Note: every value here is a machine-learned estimate of the named method's result; none was calculated or measured. Some random noise has been added.

With exchange and correlation described by estimated r2SCAN, the interfacial work of separation for Y2SiO5(-111) (X2 oxyorthosilicate structure) covered first with 6.6 Cr atoms per square nanometre and then with Pd(001) (remark: not checked against measurements) is 1.3 J/m2.
Here the relaxed work of separation for the In(101)/TiSi-ended Ti5Si3(0001) (Mn5Si3 structure) interface with F impurities at 9.1e14 cm⁻² (remark: not checked against measurements) is given by estimated r2SCAN as about 0.4 J/m².
We report the estimated r2SCAN+rVV10 relaxed separation work for an interface holding an amount of H equivalent to 1/2 ML between Al3Sc(111) and Sn-ended 211 MAX-type Zr2SnC(0001) (remark: this method has passed no lab check, and failed one on pairs that react) as about 1.5 J/m2.
In the case of Au(001) on rock salt-type TaC(001) with C at a dose of 1.4e15 cm^-2 trapped beneath the film (remark: this method has passed no lab check, and failed one on pairs that react), the relaxed separation energy per unit area from estimated r2SCAN+rVV10 is 1.74 J/m².
Method: estimated r2SCAN; property: relaxed work of adhesion; structure: Sn(100) on Nb2O5(111) (B-type pentoxide structure) with Zr impurities at 6.0e14 cm⁻² between them (remark: not checked against measurements); value: 0.9 J/m².
When the TiN(001)/LaAlO3(11-20) (rhombohedral perovskite structure) interface after the addition of 2.5e14 Cl atoms per square centimetre (remark: not checked against measurements) is treated with estimated r2SCAN, the separation energy per unit area (after relaxation, impurity kept on the side that minimizes the energy) is about 0.68 J/m².
[estimated r2SCAN] The relaxed separation work (lower of the values for leaving the impurity on the film or on the substrate) for Sc-ended aluminium diboride-type ScB2(11-21) covered first with F at an areal density of 10.7 nm^-2 and then with NiAl(110) (remark: not checked against measurements) is about 0.5 J/m2.
The entry for the Sb(0001)/W2B(101) (CuAl2 structure) interface after the addition of a sheet density of 5.9e14 Si atoms per cm² (remark: this method has passed no lab check, and failed one on pairs that react) records the estimated r2SCAN+rVV10 work of separation (relaxed, with the impurity staying on whichever surface gives the lower energy) as 1.0 J/m².
We report the estimated r2SCAN+rVV10 work of separation (relaxed separated slabs minus the joined interface, per unit area, with the impurity on its preferred side) for the W(110)/β-gallia-type Ga2O3(100) boundary decorated with a sheet density of 8.5e14 B atoms per cm² (remark: this method failed a lab check: a work of adhesion's change between two substrates) as 1.2 J/m².
The estimated r2SCAN functional places the impurity-modified work of separation for Al(111)/rock salt-type LiF(001) with C impurities at 8.1e14 cm⁻² between film and substrate (remark: not checked against measurements) at about 0.5 J/m².
What does estimated r2SCAN+rVV10 give for the interfacial work of separation (both surfaces relaxed, impurity retained by the one that binds it more strongly) of ZrC(110) (rock salt structure) covered first with a sheet density of 1.1e15 B atoms per cm² and then with Mo(110) (remark: this method has passed no lab check, and failed one on pairs that react)? 4.4 J/m².
The estimated r2SCAN+rVV10 film-substrate work of separation (including relaxation, with the impurity remaining on the surface where it is more stable) for a layer of RuAl(110) on a substrate of WB(112) (α-MoB structure) with 11.7 Cl atoms per square nanometre sandwiched between them (remark: this method has passed no lab check, and failed one on pairs that react) is 1.26 J/m².
In this work, the work of separation (relaxed separated slabs minus the joined interface, per unit area, with the impurity on its preferred side) for a layer of Ni(111) on a substrate of ZrO2(100) (polar orthorhombic hafnia structure) with C at a coverage of 0.27 ML sandwiched between them (remark: this method failed a lab check: a work of adhesion's change between two substrates) at the estimated r2SCAN+rVV10 level is 1.2 J/m².
Next is W(110) on SrO-ended cubic perovskite-type SrTiO3(001) with 11.5 atoms of N per square nanometre between them (remark: not checked against measurements), where estimated r2SCAN puts the film-substrate work of separation (including relaxation, with the impurity remaining on the surface where it is more stable) at 1.3 J/m2.
Estimated film-substrate work of separation (including relaxation, with the impurity remaining on the surface where it is more stable) for Zn(0001) on Al2O3(0001) (corundum structure) with Zr at 0.77 monolayer coverage where the two meet (remark: not checked against measurements) (estimated r2SCAN): 2.6 J/m2.
Going by estimated r2SCAN, the relaxed separation work (lower of the values for leaving the impurity on the film or on the substrate) for the Al3Sc(111)/rutile-type MgF2(110) interface with 1.2e15 O atoms per square centimetre (remark: not checked against measurements) should be 0.5 J/m².
As for Pd(001) on PtCoO2(01-12) (delafossite structure) with 1.2e15 atoms/cm² of N where the two meet (remark: this method has passed no lab check, and failed one on pairs that react), the work of separation with estimated r2SCAN+rVV10 comes out at 0.4 J/m².
We report the estimated r2SCAN+rVV10 relaxed work of separation for an overlayer of Sn(100) on anti-anatase-type Mo2N(100) with Cl at 2/3 monolayer coverage at the buried interface (remark: this method has passed no lab check, and failed one on pairs that react) as 0.2 J/m².
